Y7HfSi8O28 [P1, no. 1] by ML-DFT-HSE06 → predicted band gap 1.6 eV
ZrTiS4 [P2/m], (111) surface, from the bulk band edges by ML-r2SCAN+rVV10 → ionization potential 6.1 eV
Re3Lu on amorphous HfSiO4 by ML-DFT-r2SCAN (remark: a learned potential made the glass) → unrelaxed work of separation 2.3 J/m²
Ru(0001) on Li2SiO3(100) (lithium metasilicate structure) by ML-r2SCAN+rVV10 with HSE06 band edges → electron barrier 3.3 eV